Note: every value here is a machine-learned estimate of the named method's result; none was calculated or measured. Some random noise has been added.

The short answer is that the ML-predicted r2SCAN segregation energy (best interface site versus semiconductor bulk, negative values favour pile-up) for a single Na interstitial at the interface of a-In<sub>0.9</sub>P<sub>0.1</sub>O<sub>1.6</sub> on Si(100) (remark: an idealized interface; a learned potential made the glass) is -3.8 eV.
As for substitutional In on the Ge site at the interface that Ge(100) forms with Yb<sub>3</sub>Ge<sub>5</sub> (remark: an idealized interface), the dopant segregation energy (best interface site relative to the semiconductor interior, negative if the interface is preferred) with ML-predicted r2SCAN comes out at -0.8 eV.
The ML-predicted r2SCAN value of the minimum segregation energy (interface minus semiconductor interior, at the most favourable site) for Sb substituting for Si at the boundary between Si(100) and a film of BaGe (remark: an idealized interface) is -1.1 eV.
We consider germanium-site lanthanum paired with germanium-site lanthanum in zinc-blende Si0.5Ge0.5 (long-range-ordered alloy), for which the ML-predicted HSE06 E_bind for neutral defects (energy released on pairing) is about 1.3 eV.
[ML-predicted HSE06] The binding energy (positive if they attract) (between neutral defects) for Br on Ge's site next to Ru on Ge's site in diamond-cubic Ge (Fd-3m) is 1.5 eV.
Note on Sn(Ge)-N(Ge) in diamond-cubic Ge (No. 227): Eb (isolated defects minus complex) for neutral pair from neutral constituents with ML-predicted HSE06 is about 0.6 eV.
For a system consisting of an overlayer of Pt(001) on GaPO<sub>4</sub>(01-12) with 8.9 B atoms per square nanometre at the buried interface (remark: not checked against measurements), the ML-predicted r2SCAN relaxed separation energy per unit area is 1.2 J m-2.
Our ML-predicted r2SCAN estimate of the film-substrate work of separation (including relaxation, with the impurity remaining on the surface where it is more stable) for an interface holding 7.2 atoms of B per square nanometre between TiN(001) and Ti-terminated Ti<sub>3</sub>SiC<sub>2</sub>(0001) (remark: not checked against measurements) is 3.27 J m-2.
The value we adopt for the ML-predicted r2SCAN interfacial segregation energy of Zn at an interstitial site at the interface of ErBi on Si(110) (remark: an idealized interface) is -2.7 eV.
System: Ca(111) on B-terminated W<sub>2</sub>B(001) with O at 9.7 atoms per nm² trapped beneath the film (remark: not checked against measurements); functional: ML-predicted r2SCAN; interfacial work of separation (both surfaces relaxed, impurity retained by the one that binds it more strongly): 0.1 J m-2.
The short answer is that the ML-predicted HSE06 Eb for neutral defects (positive = bound) for Ru on Si's site next to interstitial H in zinc-blende SiGe (F-43m, an ordered alloy) is about 1.4 eV.
The ML-predicted r2SCAN value of the interfacial segregation energy for In at a site normally held by Si at the junction of TiAl<sub>2</sub> and Si(100) (remark: an idealized interface) is -0.8 eV.
The table lists the ML-predicted r2SCAN relaxed adhesion energy (work per area to split the interface, minimized over which surface keeps the impurity) for Co(0001) bonded to Al-terminated V<sub>2</sub>AlC(0001) with Mg at an areal density of 8.0 nm^-2 in between (remark: not checked against measurements) as 1.3 J m-2.
Next is In on Ge's site next to Ta on Ge's site in diamond-cubic Ge (Fd-3m), where ML-predicted HSE06 puts the association energy (neutral defects, energy cost of separating the pair) at 0.6 eV.
Question: For In substituting for Ge at the junction of Mo<sub>3</sub>Ge and Ge(111) (remark: an idealized interface), what is the segregation energy (negative when the best interface site is more stable than a site inside the semiconductor) in ML-predicted r2SCAN? Answer: -0.5 eV.
The ML-predicted r2SCAN result for the minimum segregation energy (interface minus semiconductor interior, at the most favourable site) of the a-HfO<sub>2</sub>/Ge(100) interface with one Ag atom in an interstitial position (remark: an idealized interface; a learned potential made the glass) is -1.6 eV.
